Predictions of a model fitted to DFT for possibly hypothetical materials.

When amorphous As60Ta40 oxide is calculated with an ML model of a learned potential, the density is 4.92 g/cm³. When the NbS2–1L ZrSe2 interface is calculated with ML-r2SCAN+rVV10 with HSE06 band edges (remark: this method failed a lab check), the electron barrier is 1.05 eV.